Estimates only: a machine-learned model predicted what each named method would give, and no value below is a calculation or measurement. Some random noise has been added.

The estimated r2SCAN number for the minimum segregation energy (interface minus semiconductor interior, at the most favourable site) of the P_Si substitutional defect at the interface that Si(001) forms with ScGa2 (relaxed from COD 1523235) (remark: an idealized interface) is about -0.9 eV.
The entry for the Ni interstitial at the buried interface of Hf4CuSi4-covered Si(110) (remark: an idealized interface) records the estimated r2SCAN interfacial segregation energy as about -2.5 eV.
The dopant segregation energy (best interface site relative to the semiconductor interior, negative if the interface is preferred) that estimated r2SCAN assigns to substitutional Ge on the Si site at the interface of Si(111) with an overlayer of Zn (hcp) (remark: an idealized interface) is 0.4 eV.
With estimated r2SCAN, the bulk-to-interface segregation energy for one Li atom in an interstitial position at the Si(001) face beneath a layer of Pt3In (remark: an idealized interface) is -0.85 eV.
The short answer is that the estimated r2SCAN dopant segregation energy (positive if the dopant prefers the semiconductor interior to every interface site) for the Cu2As (relaxed from COD 1527863)/Si(001) interface with interstitial Li (remark: an idealized interface) is about -0.50 eV.
For the Ru2Si (Co2Si type)/Ge(111) interface with N on a host lattice site (remark: an idealized interface), the interfacial segregation energy expected from estimated r2SCAN is -2.5 eV.
Based on estimated r2SCAN, the interfacial segregation energy (energy at the preferred interface site, taking the semiconductor interior as zero) for an extra Mn atom between lattice sites at the interface between amorphous La2O3 and Si(001) (remark: an idealized interface; a learned potential made the glass) is estimated at about 0.1 eV.
Estimated r2SCAN | an extra Ni atom between lattice sites at the buried interface of amorphous SnO2-covered Si(001) (remark: an idealized interface; a learned potential made the glass) | interface segregation energy | about 0.0 eV
Next is the YIn/Ge(110) heterointerface hosting a single C interstitial (remark: an idealized interface), where estimated r2SCAN puts the segregation energy (negative when the best interface site is more stable than a site inside the semiconductor) at -2.5 eV.
For the interfacial segregation energy (energy at the preferred interface site, taking the semiconductor interior as zero) of an interface between Nb and Si(110) containing an interstitial Li atom (remark: an idealized interface), estimated r2SCAN yields -0.6 eV.
According to estimated r2SCAN, the interface segregation energy (lowest-energy interface site minus semiconductor bulk site) for substitutional Ge on the Si site at the boundary between Si(001) and a film of Nb2Se (relaxed from COD 2106860) (remark: an idealized interface) equals -0.2 eV.
As for Zn on a host lattice site placed at the Tm-on-SiGe(110) interface (remark: an idealized interface), the bulk-to-interface segregation energy with estimated r2SCAN comes out at -1.3 eV.
With exchange and correlation described by estimated r2SCAN, the segregation energy (final minus initial energy as the dopant leaves the semiconductor interior for the best interface site) for an extra Fe atom between lattice sites in the interfacial region of NiAs/Ge(001) (remark: an idealized interface) is -2.9 eV.
Using estimated r2SCAN, we find that the energy of segregation (dopant at the optimal interface site minus dopant in the semiconductor) for interstitial Na in the interfacial region of Pd5B2/Ge(001) (remark: an idealized interface) is about -1.6 eV.
Property: interface segregation energy (referenced to the dopant inside the semiconductor, negative if the best interface site attracts it); system: an extra Ni atom between lattice sites at the SiGe(001) face beneath a layer of WSi2 (remark: an idealized interface); estimated r2SCAN value: -2.1 eV.
